Neural-network predictions for possibly hypothetical materials.

K2Cr2AsS3 [R-3m] by ML-DFT-HSE06 → estimated E_gap 0.00 eV